Estimated by a model fitted to DFT

Compound, Symmetry, Case, Theory, Remark, Result
anatase TiO2, -, Ca on Ti's site next to Sr on Ti's site, surrogate HSE06, shallow levels aren't counted, "-2/-4 level, VBM-referenced 1.7 eV"
BeO, P63mc, "phosphorus migration by the interstitial mechanism, wurtzite, charge -1", ML-HSE06, -, migration barrier 1.27 eV
diamond cubic Si, Fd-3m, 1NN complex of the Li_i defect with an interstitial C atom, estimated HSE06, -, binding energy at E_F = the conduction band's bottom 1.3 eV
rhombohedral LaAlO3, R-3c, first-neighbour pair formed by substitutional Li on the Al site and the Co interstitial, ML-predicted HSE06, -, binding energy (attraction positive) for Li_Al(0) + Co_i(+3) → Li_Al–Co_i(+3) 1.16 eV
C, Fd-3m, extra Li atom between lattice sites next to Mg on the C sublattice, ML-HSE06, shallow levels aren't counted, position of the +1/0 level above the VBM 1.39 eV
Si3N4, -, "Y interstitial [+3], β-phase", estimated r2SCAN, -, activation energy for migration 0.26 eV
beta-Ga2O3, C2/m, vacancy on the O sublattice and As occupying one Ga site side by side, estimated HSE06, shallow levels aren't counted, +4/+2 thermodynamic level (from VBM) 1.67 eV
3C-SiC, -, Cu on the Si site paired with a Si vacancy with charge +2, estimated HSE06, -, migration barrier 5.12 eV